* Ba2CoIrPt4 in Amm2: ML-r²SCAN formation energy per atom -0.48 eV atom⁻¹